As discussed, the ML-estimated compression modulus of CaLiIn9O15 is 133 gigapascals.
By comparison, the ML-estimated bulk modulus of Fe0.57Mn0.43 is 100 GPa.
So the ML-estimated bulk modulus of SrH2SO5 is 49 GPa.
entry: ScSiPt (space group Pnma) | ML-estimated bulk modulus | 154 gigapascals
ErCoB (room temperature) — ML-estimated bulk modulus B: 112 GPa
Typical value at room temperature, ML-estimated bulk modulus of HfMo3O8: 170 GPa
In what follows, the ML-estimated bulk modulus of Ta2AlB is taken as 230 gigapascals.
Properties of Co0.6Fe2.38O4
ML-estimated bulk modulus: 200 gigapascals
% Pm-3m La0.9Nd0.1B6: ML-estimated bulk modulus = 177 GPa
In what follows, the ML-estimated compression modulus of silver arsenide (Ag3As) is taken as 87 GPa.
Short answer: ML-estimated bulk modulus of B3Sb4 is 39 gigapascals.
SmVS4 (I41/amd) has an ML-estimated modulus of compression of approximately 62 GPa.